Surrogate-model predictions:

## SnGe3F16 (space group Cm)
ML-r2SCAN+rVV10 and r2SCAN results
band strength A of the most intense IR absorption: 570 km/mol

## rhombohedral O8YZr3 (space group R-3m)
ML-r2SCAN+rVV10 results
DOS(E_F): 0.34 per eV per atom

## Ag2PdPt5 (space group Pbam)
ML-DFT (r2SCAN) results
D(E_F): 1.0 per eV per atom

## CdZnTeSe (space group R3m)
ML-r2SCAN+rVV10 and r2SCAN results
maximum d_33 over all directions: 2 pC/N

## hexagonal As3Rh6SbSr (space group P-6m2)
ML-DFT (r2SCAN) results
reflectance at a wavelength of 650 nm: 52 %

## hexagonal Al2Pt3 (space group P6_3/mmc)
ML-DFT (r2SCAN) results
DOS(E_F): 0.16 per eV per atom

## tetragonal Cu2S4Ta (space group P-42m)
ML-r2SCAN+rVV10 results
lowest plasmon energy: 7 eV

## tetragonal GaSbSe4 (space group I-4)
ML-hybrid DFT (HSE06) results
estimated E_g (direct): 1.9 eV